Estimates for ideal, clean interfaces

Compound & Method & Remark & Result \\
\hline
Sr2NI(0001)/Gd3GaO6(110) junction & ML-estimated r²SCAN+rVV10 & - & ideal work of separation (W_sep) 0.28 J/m^2 \\
MgAu(100)/Nb(110) junction & ML-estimated r²SCAN+rVV10 & - & ideal work of separation (W_sep) 3.2 J/m^2 \\
ZrB2(0001)/Zr(10-10) junction & ML-estimated r²SCAN+rVV10 & - & ideal work of separation (W_sep) 7.76 J/m^2 \\
cubic TaN(100)/Ta3AlC2(0001) junction & ML-estimated r²SCAN+rVV10 & - & ideal work of separation (W_sep) 3.9 J/m^2 \\
Ce(001) on SiC(10−10) (4H structure) & ML-estimated r²SCAN+rVV10 & this method failed its lab check & separation work 3.54 J/m^2 \\
AlAs(100)/LaSeF(10-10) junction & ML-estimated r²SCAN+rVV10 & - & ideal work of separation (W_sep) 1.16 J/m^2 \\
BeTe(110)/CuGaSe2(103) junction & ML-estimated r²SCAN+rVV10 & - & ideal work of separation (W_sep) 0.41 J/m^2 \\
ThRh3(100)/MoSe2(0001) junction & ML-estimated r²SCAN+rVV10 & this method failed a lab check: work of separation & ideal work of separation (W_sep) 1.68 J/m^2 \\
hexagonal MoS2(0001)/GaP(100) junction & ML-estimated r²SCAN+rVV10 & - & ideal work of separation (W_sep) 0.3 J/m^2 \\
YB6(110)/Ba2ZrO4(001) junction & ML-estimated r²SCAN+rVV10 & this method failed a lab check: work of separation & ideal work of separation (W_sep) 1.27 J/m^2 \\
Ca(111)/Rb2PtS2(011) junction & ML-estimated r²SCAN+rVV10 & this method failed a lab check: work of separation & ideal work of separation (W_sep) 0.6 J/m^2 \\
Pt2Si(112)/MnS(100) junction & ML-estimated r²SCAN+rVV10 & this method failed a lab check: work of separation & ideal work of separation (W_sep) 1.18 J/m^2 \\
Pnma PdGe(111) on P42/nmc ZrO2(101) & ML-estimated r²SCAN+rVV10 & this method failed a lab check: work of separation & ideal work of separation (W_sep) 0.97 J/m^2 \\
WB(001)/CaCd2P2(0001) junction & ML-estimated r²SCAN+rVV10 & this method failed a lab check: work of separation & ideal work of separation (W_sep) 1.17 J/m^2 \\
Pm-3m LuMg(110) on Fm-3m TbAs(100) & ML-estimated r²SCAN+rVV10 & - & ideal work of separation (W_sep) 1.94 J/m^2 \\
Im-3m Li(110) on F-43m BN(111)A & ML-estimated r²SCAN+rVV10 & this method failed a lab check: work of separation & ideal work of separation (W_sep) 2.27 J/m^2 \\
Immm Ti3B4(001) on F-43m HfPdSn(100) & ML-estimated r²SCAN+rVV10 & this method failed a lab check: work of separation & ideal work of separation (W_sep) 2.73 J/m^2 \\
SrO(100)/Cs2PbCl6(100) junction & ML-estimated r²SCAN+rVV10 & - & ideal work of separation (W_sep) 0.24 J/m^2 \\
TiAl3(101)/Cu2ZnSiS4(010) junction & ML-estimated r²SCAN+rVV10 & this method failed a lab check: work of separation & ideal work of separation (W_sep) 1.5 J/m^2 \\
R-3 MgPSe3(0001) on Fm-3m Rb2Se(111) & ML-estimated r²SCAN+rVV10 & - & ideal work of separation (W_sep) 0.21 J/m^2 \\
Mg(0001) on top of N-terminated tungsten carbide-type TaN(0001) & ML-estimated r²SCAN+rVV10 & this method has passed no lab check, and failed one on pairs that react & separation work 4.37 J/m^2 \\
NbIr(100)/ZnIn2Se4(100) junction & ML-estimated r²SCAN+rVV10 & this method failed a lab check: work of separation & ideal work of separation (W_sep) 2.15 J/m^2 \\
Pt(100)/tetragonal BaTiO3(110) junction & ML-estimated r²SCAN+rVV10 & this method failed a lab check: work of separation & ideal work of separation (W_sep) 1.42 J/m^2 \\
P42/mnm IrO2(100) on P63/m Sr3GaN3(10-11) & ML-estimated r²SCAN+rVV10 & this method failed a lab check: work of separation & ideal work of separation (W_sep) 1.63 J/m^2 \\
Pm-3m TbHg(111) on Pm-3m VRh3(111) & ML-estimated r²SCAN+rVV10 & - & ideal work of separation (W_sep) 3.47 J/m^2 \\
NbPd3(112)/As(0001) junction & ML-estimated r²SCAN+rVV10 & - & ideal work of separation (W_sep) 1.71 J/m^2 \\
Na(100)/NbRh3(100) junction & ML-estimated r²SCAN+rVV10 & - & ideal work of separation (W_sep) 1.64 J/m^2 \\
CaCd2Sb2(01-11)/BeS(110) junction & ML-estimated r²SCAN+rVV10 & - & ideal work of separation (W_sep) 0.25 J/m^2 \\
AuSn(10-10)/CdSiAs2(110) junction & ML-estimated r²SCAN+rVV10 & this method failed a lab check: work of separation & ideal work of separation (W_sep) 1.25 J/m^2 \\
Hf3Si2(111)/MgS(100) junction & ML-estimated r²SCAN+rVV10 & this method failed a lab check: work of separation & ideal work of separation (W_sep) 1.1 J/m^2 \\
Ta2Ni(101)/NaLuS2(10-14) junction & ML-estimated r²SCAN+rVV10 & this method failed a lab check: work of separation & ideal work of separation (W_sep) 1.62 J/m^2 \\
LaPd3(100)/BaAg5(10-10) junction & ML-estimated r²SCAN+rVV10 & - & ideal work of separation (W_sep) 2.31 J/m^2 \\